{"formula": "Al3Cu2IrZr3", "sg": "#189", "xc": "ML-DFT-r2SCAN", "average interband contribution to Im(ε) in the 800–2500 nm range": 31.9}
{"formula": "Au4Pt15Pd5O4", "sg": "#191", "xc": "ML-DFT-r2SCAN", "estimated band gap with SOC [eV]": 0.00}
{"formula": "Li6O4", "sg": "#164", "xc": "ML-DFT-r2SCAN", "first-order pressure coefficient of the electronic gap [meV/GPa]": 16}
{"formula": "SiOBr2", "sg": "#57", "xc": "ML-r²SCAN+rVV10 shifted to the HSE06 gap", "photon energy hν at the 10 per micron onset of direct absorption [eV]": 6.90}